# Estimates from a network trained on simulations for real and hypothetical materials (not first-principles results)

Formula & Space group & Case & Method & Remark & Result \\
\hline
Al$_3$ZnHgAsSe$_5$ & Pnnm, no. 58 & temp. 300 K & ML-r2SCAN+rVV10 & - & monoisotopic lattice thermal conductivity 2.05 W m-1 K-1 \\
Ra$_3$Sr$_5$Si$_4$O$_{16}$ & P$\bar{4}$m2, no. 115 & - & ML-r2SCAN & without LO-TO splitting & highest Γ-point phonon frequency 971 1/cm \\
ZnInAlTe$_3$Se & P1, no. 1 & - & ML-r2SCAN and r2SCAN+rVV10 & - & low-frequency dielectric constant 10.5 \\
largely disordered Rh$_3$V/hafnium oxide & - & - & ML-r2SCAN & a learned potential made the glass & work per unit area to separate the interface without relaxation 2.49 J/m² \\
ErCoC$_2$ & Amm2, no. 38 & neutral C-site vacancy, in the carbon-rich limit & ML-r2SCAN & - & E$_{form}$ 1.62 eV \\
ZrSe2I2 & R-3m & - & ML-HSE06 & - & predicted E$_g$ 1.52 eV \\
C$_8$H$_{16}$Cl$_2$N$_2$OPtS & P$\bar{1}$, no. 2 & - & ML-r2SCAN and r2SCAN+rVV10 & - & optical dielectric constant 2.93 \\
CaFeTh$_2$O$_6$ & P4$_2$/nmc, no. 137 & - & ML-r2SCAN+U & - & formation enthalpy -3.39 eV/atom \\
Sr$_6$Co(CH$_2$)$_2$H$_3$ & P2$_1$2$_1$2, no. 18 & (010) surface plane, from the bulk band edges & ML-HSE06 & - & ionization potential (IP) 3.43 eV \\
yttrium oxyfluoride (0001)/tantalum (110) interface & - & - & ML-r2SCAN+rVV10 with HSE06 band edges & - & φ$_{Bn}$ 2.40 eV \\
Si$_3$WMn$_2$ & P4/mmm, no. 123 & - & ML-r2SCAN & - & formation enthalpy -0.16 eV/atom \\
Pd(001) on Sr-ended SrHfO3(010) (orthorhombic perovskite structure) & - & - & ML-r2SCAN+rVV10 with HSE06 band edges & - & φ$_{Bn}$ 3.06 eV \\
Mg3Fe8Bi2As3O17 & R-3m & - & ML-r2SCAN+U & - & bulk modulus B$_0$ 117 GPa \\
Ga$_{0.78}$Ge$_{0.14}$Se$_{0.05}$Si$_{0.03}$ glass & - & - & an ML model of a learned potential & - & mass density ρ$_m$ 4.75 g/cm³ \\
Ba$_2$AlSb$_2$Te$_4$Mo$_2$Pd & P$\bar{1}$, no. 2 & - & ML-r2SCAN & - & bulk modulus B$_0$ 45.2 GPa \\
CdMg$_2$TeSe$_2$ & Pm, no. 6 & - & ML-HSE06 & - & predicted E$_g$ 2.54 eV \\
YAgIn$_3$ & I4mm, no. 107 & - & ML-r2SCAN & - & intraband plasma frequency 3.80 eV \\
BeTe & F-43m & (110) surface, from the bulk band edges & ML-HSE06 & - & ionization potential (IP) 5.67 eV \\
BiGa$_2$OF$_7$ & Imm2, no. 44 & (100) surface plane, from the bulk band edges & ML-r2SCAN & - & ionization potential (IP) 8.83 eV \\
SrCa$_5$O$_6$ & C2/m, no. 12 & Br incorporated on the O sublattice & ML-HSE06 & further charges may be stable & donor level (1+/0) above E$_v$ 5.18 eV \\
La$_2$InGa$_2$ & P4/mbm, no. 127 & - & ML-r2SCAN & - & formation enthalpy -0.72 eV/atom \\
Ca$_4$Bi$_2$O (001) on a strontium (10$\bar{1}$0) substrate & - & - & ML-r2SCAN+rVV10 & this method failed a lab check & work of separation (WoS) 0.82 J/m² \\
molybdenum disilicide (110)/ML tin monoxide & - & - & ML-r2SCAN+rVV10 with HSE06 band edges & this method failed a lab check & φ$_{Bn}$ 1.62 eV \\
rubidium selenide (110) on a silver chloride (100) substrate & - & - & ML-r2SCAN+rVV10 with HSE06 band edges & - & VBO (Rb$_2$Se relative to AgCl) 0.53 eV \\
Zr$_8$ON$_2$ & C2/m, no. 12 & - & ML-HSE06 & - & predicted E$_g$ 0.00 eV \\
Cu2BaSnS4 & I-42m & - & ML-r2SCAN & - & average linear thermal expansion coefficient at 300 K 13.7 10⁻⁶/K \\
Cr$_{18}$Fe$_{12}$Pt$_5$Rh$_5$ & P4/mmm, no. 123 & - & ML-r2SCAN & - & rigidity modulus 84 GPa \\
SrZrSnTe$_7$Pd$_2$ & Amm2, no. 38 & - & ML-r2SCAN+rVV10 & - & predicted E$_g$ 0.00 eV \\
magnesium (0001)/hexagonal gallium nitride (10$\bar{1}$0) & - & - & ML-r2SCAN+rVV10 with HSE06 band edges & this method failed a lab check & φ$_{Bn}$ 1.21 eV \\
CaLaGaO$_4$ & Pnma, no. 62 & - & ML-HSE06 & - & optical dielectric constant 3.31 \\
amorphous Ba59S41 & - & - & ML-r2SCAN with HSE06's shift & a learned potential made the glass; this method failed a lab check & predicted optical band gap E$_g$ from the Tauc plot 2.52 eV \\
V$_{12}$O$_{29}$ & C2/m, no. 12 & - & ML-r2SCAN+U+rVV10 & - & bulk modulus B$_0$ 83 GPa \\